formula & functional & remark & mean coordination of the cations \\
\hline
a-B$_{44.2}$O$_{34.6}$N$_{21.2}$ & ML-r2SCAN+rVV10 & a learned potential made the glass & 3.41 \\
a-Nb$_{14.2}$Si$_{9.9}$Ti$_{6.8}$O$_{69}$ & ML-r2SCAN+rVV10 & a learned potential made the glass & 4.91 \\
a-Si$_{27.9}$Na$_{8.8}$Sr$_{1.5}$O$_{61.8}$ & ML-r2SCAN+rVV10 & a learned potential made the glass & 4.32 \\
amorphous Hf59Si33Al8 oxynitride with 50% N & ML-r2SCAN+rVV10 & a learned potential made the glass & 5.16 \\
a-Hf$_{13.3}$La$_{9.6}$Si$_{8.1}$Al$_{5.9}$O$_{57.5}$N$_{5.7}$ & ML-r2SCAN+rVV10 & a learned potential made the glass & 5.63 \\
a-Al$_{23.5}$Hf$_{11.9}$Zr$_{1.9}$O$_{62.8}$ & ML-r2SCAN+rVV10 & a learned potential made the glass & 5.30 \\
a-Hf$_{22.2}$Ta$_{7.4}$Zr$_{2.6}$O$_{67.9}$ & ML-r2SCAN+rVV10 & a learned potential made the glass & 6.34 \\
a-Al$_{24}$Sn$_{9.2}$Ga$_5$O$_{61.8}$ & ML-r2SCAN+rVV10 & a learned potential made the glass & 4.97 \\
a-(Al$_{0.81}$Sc$_{0.19}$)$_2$O$_3$ & ML-r2SCAN+rVV10 & a learned potential made the glass & 4.82 \\
a-Si$_{22.2}$Al$_{12.7}$Ca$_{10.4}$O$_{16.4}$N$_{38.3}$ & ML-r2SCAN+rVV10 & a learned potential made the glass & 4.51 \\
amorphous Ge57W23Sn20 oxide & ML-r2SCAN+rVV10 & a learned potential made the glass & 4.65 \\
a-P$_{23.1}$Al$_{7.7}$O$_{69.2}$ & ML-r2SCAN+rVV10 & a learned potential made the glass & 4.11 \\
a-Nb$_{24.8}$Si$_{4.4}$O$_{70.8}$ & ML-r2SCAN+rVV10 & a learned potential made the glass & 5.25 \\
a-Si$_{22}$B$_{7.1}$Zr$_{5.1}$Al$_{5.1}$O$_{37.7}$N$_{23.1}$ & ML-r2SCAN+rVV10 & a learned potential made the glass & 4.06 \\
a-Zr$_{12.9}$P$_{12.9}$Bi$_{6.5}$O$_{67.7}$ & ML-r2SCAN+rVV10 & a learned potential made the glass & 5.22 \\
a-Si$_{27.5}$Y$_{6.1}$Al$_{2.5}$O$_{55.5}$N$_{8.3}$ & ML-r2SCAN+rVV10 & a learned potential made the glass & 4.38 \\